Calculated results with some random noise added

| crystal | symmetry | case | theory | remark | result |
|---|---|---|---|---|---|
| m-ZrO2 | - | complex of N replacing an O atom and a vacancy on the O site | approximate HSE06 | - | neutral complex dissociation energy 2.84 eV |
| monoclinic HfO2 | - | one F atom in place of a host O atom paired with the La-on-Hf substitution at nearest-neighbour distance | approximate HSE06 | the host may rearrange around F_O–La_Hf(+2); the host may rearrange around La_Hf(+1) | pair binding energy at total charge +2 0.01 eV |
| HfZrO4 | Pc | La_Zr-Sr_Hf complex, an ordered alloy | approximate HSE06 | - | binding energy (positive if they attract) (La_Zr(-1) + Sr_Hf(0) → La_Zr–Sr_Hf(-1)) 0.28 eV |
| 4H-SiC | P63mc | Ti at a site normally held by Si directly beside a vacancy on the Si sublattice | approximate HSE06 | Ti_Si–v_Si(-4) may not be converged; Ti_Si–v_Si can rearrange into a lower defect; v_Si can rearrange into a lower defect | charge-conserving binding energy for Ti_Si(-1) + v_Si(-3) → Ti_Si–v_Si(-4) 0.89 eV |
| θ-Al2O3 | C2/m | Mg on Al's site next to Si on Al's site | approximate HSE06 | - | binding energy (positive if they attract) (Mg_Al(-1) + Si_Al(-1) → Mg_Al–Si_Al(-2)) -0.11 eV |